Estimates for ideal, clean interfaces

Task: estimate the ML-predicted r2SCAN+rVV10 result for an I41/amd YSi2(101)/Pbcn CaNb2O6(100) stack (remark: this method failed a lab check: work of separation).
Answer: ideal work of separation 1.28 J m⁻²

Task: estimate the ML-predicted r2SCAN+rVV10 result for Im-3m Fe(110) on Fd-3m PrMg2(110).
Answer: ideal work of separation 2.99 J m⁻²

Q: What does ML-predicted r2SCAN+rVV10 give for a Fm-3m YH2(110)/I-42m Cu2ZnGeS4(110) stack (remark: this method failed a lab check: work of separation)?
A: The ideal work of separation is 2.52 J m⁻².

Task: estimate the ML-predicted r2SCAN+rVV10 result for a Pnma CaTiO3(010)/Pnma MoO3(100) stack.
Answer: ideal work of separation 0.74 J m⁻²